Machine-learning estimates, not calculations

Task: estimate the surrogate HSE06 result for Hf in place of one Ga atom paired with Mn in place of one Ga atom in wurtzite GaN.
Answer: binding energy of the complex formed via Hf_Ga(+1) + Mn_Ga(0) → Hf_Ga–Mn_Ga(+1) 0.22 eV

Q: What does ML-predicted HSE06 give for Se at an O site beside N at an O site in MgO (space group Fm-3m)?
A: The binding energy (positive if they attract) (N_O(+1) + Se_O(+2) → N_O–Se_O(+3)) is 1.22 eV.

Q: What does ML-predicted HSE06 give for a vacancy of F next to interstitial K in fluorite CaF2 (remark: shallow levels aren't counted)?
A: The transition level above valence band (+1/0) is 7.55 eV.

Task: estimate the estimated HSE06 result for a nearest-neighbor pair of substitutional C on the O sublattice and Al at a Sn site in rutile SnO2 (space group P42/mnm) (remark: shallow levels aren't counted).
Answer: position of the +3/+1 level above the VBM 2.03 eV

Q: What does ML-predicted HSE06 give for As on Ti's site next to Ga on Ti's site in rutile (TiO2)?
A: The binding energy of the neutral pair is 2.71 eV.

Q: What does estimated HSE06 give for C at an O site next to a K atom at an interstitial site in alpha-Al2O3 (space group R-3c) (remark: shallow levels aren't counted)?
A: The 0/-1 ionization level above the VBM is 4.68 eV.

Q: What does ML-estimated HSE06 give for the +2 state of mobile interstitial Ru in monoclinic ZrO2?
A: The migration energy is 3.61 eV.

Q: What does ML-predicted HSE06 give for S in place of one Si atom beside F at a C site in 4H-SiC?
A: The defect-pair binding energy for F_C(+1) + S_Si(+2) → F_C–S_Si(+3) is 0.59 eV.

Task: estimate the estimated r2SCAN result for Ni_i, q = +1 in C (space group Fd-3m) (diamond-cubic).
Answer: diffusion barrier 0.87 eV

Task: estimate the ML-r2SCAN result for S on O moving with a neighbouring V_O, q = 0 in LiTaO3 (rhombohedral).
Answer: migration barrier 3.46 eV

Task: estimate the estimated HSE06 result for the Hf_Ga-Na_Ga complex in β-Ga2O3 (space group C2/m).
Answer: association energy for Hf_Ga(+1) + Na_Ga(-1) → Hf_Ga–Na_Ga(0) 0.67 eV

Q: What does ML-HSE06 give for interstitial Mn paired with a N_i interstitial in zinc-blende GaSb (remark: shallow levels aren't counted)?
A: The transition level above valence band (+1/0) is 0.26 eV.

Q: What does ML-HSE06 give for B in place of one Al atom beside an Ag_La substitution in rhombohedral LaAlO3?
A: The equilibrium binding energy at the conduction band's bottom is 0.24 eV.

Task: estimate the surrogate HSE06 result for a single K interstitial adjacent to C on the S sublattice in bulk 2H-MoS2 (remark: shallow levels aren't counted).
Answer: (0/-1) level measured from the valence band maximum 0.84 eV

Task: estimate the ML-predicted HSE06 result for Y in place of one Zn atom beside Ag substituting for Zn in zinc-blende ZnS.
Answer: binding energy evaluated at the valence band's top 0.15 eV

Q: What does estimated HSE06 give for Al on B's site next to As on N's site in hexagonal BN (remark: shallow levels aren't counted)?
A: The thermodynamic +2/+1 level above the valence band is 0.86 eV.

Task: estimate the ML-HSE06 result for Mn on the Al sublattice paired with O occupying one N site at nearest-neighbour distance in wurtzite AlN.
Answer: binding energy (positive if they attract) (Mn_Al(+1) + O_N(+1) → Mn_Al–O_N(+2)) -0.46 eV

Task: estimate the surrogate HSE06 result for one C atom in place of a host Hf atom and substitutional Ba on the Hf site side by side in HfO2 (space group Pca21).
Answer: defect-pair binding energy for Ba_Hf(-2) + C_Hf(-4) → Ba_Hf–C_Hf(-6) -0.11 eV

Q: What does ML-predicted HSE06 give for nitrogen replacing an oxygen atom next to interstitial fluorine in cubic Sc2O3 (space group Ia-3)?
A: The binding energy (positive if they attract) (N_O(+1) + F_i(-1) → N_O–F_i(0)) is 1.34 eV.

Task: estimate the ML-HSE06 result for a single Se vacancy as a nearest neighbour of Sr at a site normally held by W in bulk 2H-WSe2 (remark: shallow levels aren't counted).
Answer: 0/-1 thermodynamic level (from VBM) 0.74 eV

Task: estimate the ML-estimated r2SCAN result for the +1 state of interstitially diffusing F in SrTiO3 (tetragonal).
Answer: migration barrier 1.84 eV

Q: What does ML-predicted HSE06 give for Se on O's site next to Si on Ge's site in α-quartz GeO2 (space group P3121) (remark: shallow levels aren't counted)?
A: The transition level for +1/0 relative to the VBM is 1.71 eV.

Q: What does estimated HSE06 give for Ga substituting for Si beside substitutional Ga on the O sublattice in alpha-quartz SiO2 (space group P3221) (remark: shallow levels aren't counted)?
A: The +4/+3 thermodynamic level (from VBM) is 0.64 eV.

Q: What does ML-estimated HSE06 give for the Ge_In-Fe_i pair in bixbyite In2O3?
A: The Fermi-level-dependent binding energy at mid-gap is -0.32 eV.